Machine-learning estimates, not calculations

Formula & Space group & Case & Theory & Remark & Result \\
\hline
monoclinic HfO$_2$ & P2$_1$/c, #14 & Na–Sc complex (Na$_\text{Hf}$–Sc$_\text{Hf}$) & surrogate HSE06 & shallow levels aren't counted & (-2/-4) transition level above the valence band 2.03 eV \\
wurtzite GaN & P63mc & Si on Ga's site next to Ti on Ga's site & surrogate HSE06 & - & E$_{bind}$ for (Si$_\text{Ga}$–Ti$_\text{Ga}$)$^{+1}$ formed from Si$_\text{Ga}^{+1}$ + Ti$_\text{Ga}^{0}$ (positive = bound) 0.08 eV \\
4H-SiC & - & Nb diffusing interstitially, doubly positive & estimated r2SCAN & - & migration barrier 2.69 eV \\
α-Al$_2$O$_3$ & - & Fe–Fe complex (Fe$_\text{Al}$–Fe$_\text{Al}$) & ML-predicted HSE06 & - & E$_{bind}$ for (Fe$_\text{Al}$–Fe$_\text{Al}$)$^{0}$ formed from Fe$_\text{Al}^{0}$ + Fe$_\text{Al}^{0}$ (positive = bound) 0.29 eV \\
monoclinic ZrO$_2$ & P2$_1$/c, #14 & Y–Zr complex (Y$_\text{Zr}$–Zr$_\text{i}$) & estimated HSE06 & - & E$_{bind}$ for (Y$_\text{Zr}$–Zr$_\text{i}$)$^{-2}$ formed from Y$_\text{Zr}^{-1}$ + Zr$_\text{i}^{-1}$ (positive = bound) 0.08 eV \\